Surrogate-model predictions for known or invented materials (not calculations):

[ML-r2SCAN+rVV10] I4/mcm CoSn2(100) grown on Cm AlGa3N4(010) [wurtzite (11-20)] (remark: this method failed a lab check): work of interfacial separation = 1.11 J/m^2
[ML-r2SCAN+rVV10] P63/mmc MoS2(0001) grown on Fm-3m GeTe(110), fit 2 (remark: this method failed a lab check): work of interfacial separation = 0.28 J/m^2
[ML-r2SCAN+rVV10] R-3m Bi2Te3(0001) grown on P42/mnm MgF2(100) (remark: this method failed a lab check): work of interfacial separation = 0.17 J/m^2
[ML-r2SCAN+rVV10] P4/mmm TlAlF4(001) grown on Cmcm MgTi2O5(001) (remark: this method failed a lab check): work of interfacial separation = 0.43 J/m^2
[ML-r2SCAN+rVV10] Im-3m Ta(100) on Pm-3m CsPbBr3(110) (remark: this method failed a lab check): work of interfacial separation = 1.41 J/m^2
[ML-r2SCAN+rVV10] Pm-3m TbMg(100) grown on Pnnm FeP2(010) (remark: this method failed a lab check): work of interfacial separation = 3.35 J/m^2
[ML-r2SCAN+rVV10] Pm-3m LaMg(100) on I4/mmm ZrAl3(001) (remark: this method failed a lab check): work of interfacial separation = 2.26 J/m^2
[ML-r2SCAN+rVV10] Fm-3m SrF2(111) grown on Pnma BiCuS2(001) (remark: this method failed a lab check): work of interfacial separation = 0.33 J/m^2
[ML-r2SCAN+rVV10] Pm-3m NiAl(110) grown on Fm-3m Au(110), fit 2 (remark: this method failed a lab check): work of interfacial separation = 2.80 J/m^2
[ML-r2SCAN+rVV10] Fm-3m Ir2P(100) grown on I41md NbAs(001) (remark: this method failed a lab check): work of interfacial separation = 5.77 J/m^2
[ML-r2SCAN+rVV10] Pm-3m YMg(100) grown on R-3m RbTbS2(10-14), fit 2 (remark: this method failed a lab check): work of interfacial separation = 0.93 J/m^2
[ML-r2SCAN+rVV10] R-3m Sb2Te3(0001) grown on Fd-3m ZnGa2O4(111), fit 2 (remark: this method failed a lab check): work of interfacial separation = 1.04 J/m^2
[ML-r2SCAN+rVV10] P63/mmc Ti(0001) on Ibam SiS2(010) (remark: this method failed a lab check): work of interfacial separation = 2.77 J/m^2
[ML-r2SCAN+rVV10] P4/nmm BiOBr(001) grown on P21/m ZrSe3(001) (remark: this method failed a lab check): work of interfacial separation = 0.24 J/m^2
[ML-r2SCAN+rVV10] Im-3m Ir3Ge7(110) grown on F-43m InP(110) (remark: this method failed a lab check): work of interfacial separation = 1.50 J/m^2
[ML-r2SCAN+rVV10] P6/mmm YSi2(10-11) on P63/mmc Mg(10-10), fit 3 (remark: this method failed a lab check): work of interfacial separation = 1.32 J/m^2
[ML-r2SCAN+rVV10] F-43m AlAs(110) grown on Pn-3m SiC2N4(110) (remark: this method failed a lab check): work of interfacial separation = 0.57 J/m^2
[ML-r2SCAN+rVV10] I4mm BaSrTi2O6(100) [perovskite (110)] grown on Fm-3m TiN(100) (remark: this method failed a lab check): work of interfacial separation = 1.51 J/m^2
[ML-r2SCAN+rVV10] Pm-3m SrZrO3(100) grown on I4/mcm Ni2B(101) (remark: this method failed a lab check): work of interfacial separation = 1.97 J/m^2
[ML-r2SCAN+rVV10] R3m InSe(0001) on Fm-3m MgO(100), fit 2 (remark: this method failed a lab check): work of interfacial separation = 0.31 J/m^2
[ML-r2SCAN+rVV10] P41212 SiO2(101) on Pm-3m ZrRu(111) (remark: this method failed a lab check): work of interfacial separation = 2.99 J/m^2
[ML-r2SCAN+rVV10] I-42d SiO2(100) grown on Fm-3m FeTe(100) (remark: this method failed a lab check): work of interfacial separation = 1.28 J/m^2
[ML-r2SCAN+rVV10] Fddd TiSi2(111) grown on Pnma Li3PO4(100) (remark: this method failed a lab check): work of interfacial separation = 0.45 J/m^2
[ML-r2SCAN+rVV10] R-3c AlF3(10-14) grown on P-4m2 CdZnTe2(100) [zincblende (110)] (remark: this method failed a lab check): work of interfacial separation = 0.46 J/m^2